## HfGa₃/Ge(111) Schottky contact
ML-r²SCAN with HSE06 band edges results
remark: this method failed a lab check
electron barrier: 0.56 eV

## YTe/Si(001) Schottky contact, with Li segregation
ML-r²SCAN with HSE06 band edges results
remark: this method failed a lab check
electron barrier: 0.32 eV

## BaGe/AlN(0001) Schottky contact
ML-r²SCAN with HSE06 band edges results
remark: this method failed a lab check
electron barrier: 1.57 eV

## V₂B₃/SiGe(110) Schottky contact
ML-r²SCAN with HSE06 band edges results
remark: this method failed a lab check
electron barrier: 0.66 eV